Estimates for ideal, clean interfaces

a film of orthorhombic Ir3Si4(100) on cubic TmAu(100) was studied in ML-r2SCAN+rVV10, where its separation work equals 3.66 J/m².

Within ML-r2SCAN+rVV10, a film of D88 Ti5Si3(0001) on cubic ZnS(111)A (remark: this method failed a lab check: work of separation) is found to have a separation work of 2.34 J/m².

a film of orthorhombic antiperovskite Ba3GeO(010) on rhombohedral PrAlO3(01-12) was studied in ML-r2SCAN+rVV10, where its separation work equals 2.27 J/m².

Within ML-r2SCAN+rVV10, a film of cubic V3Sb(110) on δ-Ni2Si(100) is found to have a separation work of 5.12 J/m².

Within ML-r2SCAN+rVV10, a film of orthorhombic Nb2C(100) on tetragonal Pd4Se(100) is found to have a separation work of 4.29 J/m².

a film of rock-salt PaN(100) on tetragonal Mo2B(001) was studied in ML-r2SCAN+rVV10, where its separation work equals 3.51 J/m².

Within ML-r2SCAN+rVV10, Cmcm CaAg(001) on I41md NbP(101) is found to have a separation work of 2.3 J/m².

Fm-3m Al(111) on I4/mmm TiGa3(101) was studied in ML-r2SCAN+rVV10, where its separation work equals 2.41 J/m².

a film of cubic LaRh2(100) on trigonal Si3N4(10-10) was studied in ML-r2SCAN+rVV10 (remark: this method failed a lab check: work of separation), where its separation work equals 3.17 J/m².

Within ML-r2SCAN+rVV10, Fm-3m ThN(100) on Fm-3m ZrB12(100) is found to have a separation work of 3.63 J/m².

a film of tetragonal WSi2(101) on rhombohedral GaF3(0001) was studied in ML-r2SCAN+rVV10 (remark: this method failed a lab check: work of separation), where its separation work equals 1.75 J/m².

Within ML-r2SCAN+rVV10, P63/mmc Hf(10-11) on I4/mmm Pt2Si(100) is found to have a separation work of 4.62 J/m².